Estimated by a model fitted to DFT

Pa3̄ ZnSe₂(100) grown on I4̄2d CuAlS₂(110); ML-r²SCAN+rVV10; ideal work of separation: 0.42 J m-2